All values below are estimates from a machine-learned model of what the named method would give, not calculations or measurements. Some random noise has been added.

For the binding energy (drop in energy from two distant neutral defects to one neutral pair) for the first-neighbour pair formed by Al on the C sublattice and a single Sr atom replacing C in diamond, the surrogate HSE06 value is 3.8 eV.
Evaluating the neutral complex binding energy for Ni on the W sublattice paired with one vanadium atom adsorbed on the sheet at nearest-neighbour distance in monolayer WSe2 with surrogate HSE06 gives 3.9 eV.
Surrogate HSE06 defect-pair binding energy for a defect pair in SnO2 (P42/mnm) with an interstitial H atom next to an empty O lattice site (remark: all defects neutral): 0.6 eV.
According to surrogate HSE06, the defect-pair binding energy (all species neutral, positive for attraction) for C (Fd-3m) containing a single vanadium atom replacing C and an extra Au atom between lattice sites as nearest neighbours equals 6.3 eV.
The table lists the surrogate HSE06 association energy (energy released on pairing, with all species neutral) for a pair of adjacent defects in zinc-blende ZnSe comprising interstitial Ru and Cr at an interstitial site as about 1.9 eV.
If surrogate HSE06 is used for the centre in ZnSe resulting from the capture of a single Ti interstitial by the V_Zn defect (remark: all defects neutral), the resulting defect-pair binding energy is about 5.2 eV.
With exchange and correlation described by surrogate HSE06, the pair binding energy for the first-neighbour pair formed by the Co-on-Te substitution and a single Cu adatom in monolayer MoTe2 (remark: all defects neutral) is about 2.03 eV.
The binding energy (drop in energy from two distant neutral defects to one neutral pair) obtained with surrogate HSE06 for Li at an interstitial site adjacent to a single Cl interstitial in tetragonal SrTiO3 is 3.14 eV.
In the case of a complex of the Au interstitial and the B_i defect at nearest-neighbour separation in ZrO2 (P21/c), the neutral binding energy (referenced to the two isolated neutral defects, positive if pairing is favoured) from surrogate HSE06 is 1.5 eV.
If you need the pair binding energy for a vacancy left by a missing O atom next to Ba at a site normally held by Hf in HfSiO4 (remark: all defects neutral), surrogate HSE06 gives 7.4 eV.
Surrogate HSE06 neutral-pair binding energy (positive when the pair is more stable than its separate neutral parts) for the N_i defect paired with substitutional S on the O site at nearest-neighbour distance in α-Al2O3: 0.4 eV.
Going by surrogate HSE06, the pairing energy (isolated neutral defects minus neutral pair, positive if bound) for a complex of a single As atom replacing O and Si substituting for O at nearest-neighbour separation in LaAlO3 should be 2.15 eV.
In surrogate HSE06, the pair binding strength (energy by which the neutral pair lies below its separate neutral constituents) associated with a single P atom replacing N as a nearest neighbour of the Se-on-N substitution in Si3N4 (P63/m) is 1.2 eV.
Turning to the nearest-neighbour configuration of an empty Se lattice site and S at a site normally held by Se in monolayer MoSe2, the surrogate HSE06 pair binding energy (energy of the isolated neutral defects minus that of the neutral pair) amounts to 0.77 eV.
For Ta substituting for In and the Si-on-P substitution on neighbouring sites in InP (F-43m), surrogate HSE06 gives the neutral complex binding energy as 1.0 eV.
The value we adopt for the surrogate HSE06 neutral binding energy (referenced to the two isolated neutral defects, positive if pairing is favoured) of the nearest-neighbour pair of a single Sb atom replacing O and the Cu_Sn substitutional defect in SnO2 (P42/mnm) is 4.25 eV.
